ML estimates for materials that may not exist

When silver titanyl phosphate in C2/c (at 300 K) is calculated with ML-r2SCAN, the isotopically pure lattice thermal conductivity is 2.1 W/(m K).